Ga4Mg3N6 (0001) (space group P-3m1) by ML-r²SCAN -> specific surface energy 0.64 J/m^2
AgTi3N (010) (space group Cmcm) by ML-r²SCAN -> specific surface energy 1.92 J/m^2
Nd2Se4 (11-1) (space group C2/m) by ML-r²SCAN -> specific surface energy 0.42 J/m^2
CuBaSi2 (100) (space group Cmcm) by ML-r²SCAN -> specific surface energy 0.79 J/m^2
Ti4VSi3 (space group P-31m), (10-10) surface by ML-r²SCAN -> specific surface energy 2.41 J/m^2
Pd6Ni9Mg2Sr13 (10-10) (space group P6/mmm) by ML-r²SCAN -> specific surface energy 0.67 J/m^2
Al2FeMn (110) (space group Cmmm) by ML-r²SCAN -> specific surface energy 1.93 J/m^2
Ir2CaAs2 (211) (space group I4/mmm) by ML-r²SCAN -> specific surface energy 0.53 J/m^2
BaSr3O4 (space group Pm-3m), (111) surface by ML-r²SCAN+rVV10 -> specific surface energy 1.02 J/m^2
RhSe3 (space group Pm-3m), (110) surface by ML-r²SCAN+rVV10 -> specific surface energy 0.50 J/m^2
Ir3Si (110) (space group I4/mcm) by ML-r²SCAN -> specific surface energy 2.79 J/m^2
Tl4LiF5 (110) (space group P-1) by ML-r²SCAN+rVV10 -> specific surface energy 0.25 J/m^2